Estimates, from a fitted model

# ML-estimated E_g [eV]; ML-estimated thermal expansion coefficient α [10⁻⁶/K]; ML-estimated enthalpy of formation ΔH_f [eV/at.]
BiNaOSe is 1.09 21.1 -1.1
Cu2Sn0.79Si0.21S3 is 1.28 9.6 -0.45
Pb0.4Na0.6Te0.5Se0.35S0.15 is 0.90 25.6 -0.73
Ba2.92Zn0.08CaTa2O9 is 4.39 9.3 -3.4
I41/amd Lu0.56Tm0.44VO4 is 3.65 4.7 -3.2
Cs2Sn0.8In0.2I5.91 is 1.23 37.7 -1.1
Te0.06In0.97Cd0.03As0.94 is 0.56 5.3 -0.28
Rb3CoC6O6 is 3.22 20.9 -1.1
Lu2Te3 (lutetium(III) telluride) (P-4m2) is 1.04 11.1 -1.5
CaBiO2(BrO3) is 3.50 22.5 -1.2
Cs2IrP2Se6 is 1.63 24.5 -0.71
Ca0.04Ge0.05Te0.95Pb0.96 is 0.39 20.6 -0.38
Ba0.1Zn0.9S is 3.34 9.0 -1.2
CaAg2SnSe3O is 1.50 15.9 -1.0
AlZn2AgSe4 is 2.37 7.3 -0.78
Li3InP2 is 1.84 16.8 -0.71